A fitted model's guesses for real and hypothetical materials (not first-principles results).

When C26H26F2O2Ti [C2, monoclinic] is calculated with ML-r²SCAN and r²SCAN+rVV10, the low-frequency dielectric constant is 3.8. We ran ML-DFT-r2SCAN on LiBS2O8 [P2/c, monoclinic] and found that its low-frequency dielectric constant is 4.9. We ran ML-DFT-r2SCAN on ThOS (thorium oxysulfide) [P213, cubic] and found that its low-frequency dielectric constant is 19. When SrAu2SnS4 [I222, orthorhombic] is calculated with ML-DFT-r2SCAN, the low-frequency dielectric constant is 14. We ran ML-r²SCAN and r²SCAN+rVV10 on KAsS2 [Cc, monoclinic] and found that its low-frequency dielectric constant is 7. We ran ML-r²SCAN and r²SCAN+rVV10 on CsSnCl3 (cesium tin trichloride) [Pnma, orthorhombic] and found that its low-frequency dielectric constant is 16. When HCuZrS3 [Cmcm, orthorhombic] is calculated with ML-DFT-r2SCAN, the low-frequency dielectric constant is 21. We ran ML-DFT-r2SCAN on LaGaF6 [R-3m, rhombohedral] and found that its low-frequency dielectric constant is 13. When ordered Mg0.5Cd0.5Te0.5S0.5 [P3m1, trigonal] is calculated with ML-r²SCAN and r²SCAN+rVV10, the low-frequency dielectric constant is 8. We ran ML-DFT-r2SCAN on YErO3 [C2/c] and found that its low-frequency dielectric constant is 15. We ran ML-r²SCAN and HSE06 on TaCdGa3Cl6F9 [Pbcn] and found that its low-frequency dielectric constant is 6.0. When Be2Ge2C3 [I-4m2] is calculated with ML-DFT-r2SCAN, the low-frequency dielectric constant is 13. When KYS2 [I41/amd, tetragonal] is calculated with ML-r²SCAN+rVV10, with PBEsol+U's ε∞, the low-frequency dielectric constant is 12. We ran ML-DFT-r2SCAN on CaScF5 [C2/c, monoclinic] and found that its low-frequency dielectric constant is 8. We ran ML-DFT-r2SCAN on KNaYF5 [P-1, triclinic] and found that its low-frequency dielectric constant is 7. When InHfPSe6 [P1, triclinic] is calculated with ML-r²SCAN and r²SCAN+rVV10, the low-frequency dielectric constant is 11. We ran ML-DFT-r2SCAN on Cs2BiSb [P21/c, monoclinic] and found that its low-frequency dielectric constant is 12. We ran ML-r²SCAN and r²SCAN+rVV10 on RbGaSe3 [P21/c] and found that its low-frequency dielectric constant is 9. When AgVF6 [P-31c, trigonal] is calculated with ML-DFT-r2SCAN, the low-frequency dielectric constant is 9. We ran ML-r²SCAN and r²SCAN+rVV10 on Ca10Y2Hf7Ni14Sb18 [P1, triclinic] and found that its low-frequency dielectric constant is 22. We ran ML-r²SCAN+rVV10 and PBEsol+U on CaLa2Te4 [R-3m] and found that its low-frequency dielectric constant is 16. We ran ML-DFT-r2SCAN on Ag2TeS3 [Cmce] and found that its low-frequency dielectric constant is 15. We ran ML-r²SCAN and HSE06 on Li2CoGeS4 [Pc] and found that its low-frequency dielectric constant is 7. When K5BaFeF10 [C2/c] is calculated with ML-r²SCAN+U and HSE06, the low-frequency dielectric constant is 8. When ZrTi2N4 [C2/c, monoclinic] is calculated with ML-DFT-r2SCAN, the low-frequency dielectric constant is 130. We ran ML-DFT-r2SCAN on C13H14O3S [P-1, triclinic] and found that its low-frequency dielectric constant is 3.8. We ran ML-r²SCAN and r²SCAN+rVV10 on Cs2NbBr2Cl4 [I4/mmm] and found that its low-frequency dielectric constant is 6.3. We ran ML-r²SCAN+U and HSE06 on Rb5Zr5GaF28 [P-43m, cubic] and found that its low-frequency dielectric constant is 8. We ran ML-r²SCAN and r²SCAN+rVV10 on LiTlCd2FeS4 [P3m1] and found that its low-frequency dielectric constant is 15. When Ba2TaN3 [C2/c, monoclinic] is calculated with ML-DFT-r2SCAN, the low-frequency dielectric constant is 17. We ran ML-DFT-r2SCAN on Ba6Sc2W3O18 [R-3m, rhombohedral] and found that its low-frequency dielectric constant is 32. We ran ML-DFT-r2SCAN on CsRbKBi [F-43m, cubic] and found that its low-frequency dielectric constant is 15.